Machine-learning estimates, not calculations

crystal	space group	case	functional	binding energy (positive if they attract) (Te_O(+6) + W_Hf(+2) → Te_O–W_Hf(+8)) [eV]
polar orthorhombic HfO2	Pca21	Te_O substitution next to W on the Hf site	estimated HSE06	-1.34